Estimates for ideal, clean interfaces

According to ML-r2SCAN+rVV10, a film of P63/mmc La(0001) on Cmcm Zr3AlN(001) has a W_sep of 2.25 J m⁻². According to ML-r2SCAN+rVV10, Fm-3m Co2MnSi(110) on Pnma Ca3SiO(100) (remark: this method failed a lab check: work of separation) has a W_sep of 1.64 J m⁻². At the ML-r2SCAN+rVV10 level, a film of P63/mmc SrCuAs(10-10) on Pnma BaCeO3(010) shows a W_sep of 0.92 J m⁻². According to ML-r2SCAN+rVV10, a film of Fm-3m Ag(100) on C2/c BiO2(111) (remark: this method failed a lab check: work of separation) has a W_sep of 1.86 J m⁻². According to ML-r2SCAN+rVV10, the interface between La(001) and Y2Si2O7(110) (thortveitite type) (remark: this method failed a lab check: a work of adhesion's change between two substrates) has a W_sep of 1.17 J m⁻². According to ML-r2SCAN+rVV10, the interface between La(001) and Mo2C(101) (ζ-Fe2N type) (remark: this method has passed no lab check, and failed one on pairs that react) has a W_sep of 3.3 J m⁻². According to ML-r2SCAN+rVV10, a film of Pnma Ni2Si(101) on Pmmn Cu3Sn(001) has a W_sep of 2.7 J m⁻². At the ML-r2SCAN+rVV10 level, a film of P-62m TaN(10-10) on Fm-3m SrO(100) (remark: this method failed a lab check: work of separation) shows a W_sep of 1.9 J m⁻².